Estimates, from a fitted model

# ML-estimated Debye θ [K]; ML-estimated Young modulus [gigapascals]; ML-estimated shear modulus G [gigapascals]
Cr₀.₆Fe₁.₄As 338, 150, 57
FeIr2 376, 390, 152
La0.85Ir4As11.4Ge0.6 323, 180, 72
Co1 Pd2 Zr1 344, 200, 70
BaFe2N2 384, 130, 53
Ba₀.₄₂Ni₄Sb₆.₄Sn₅.₆ 271, 120, 46.1
VNiSb 316, 140, 53
DyP12Ir4 (Im-3) 431, 240, 98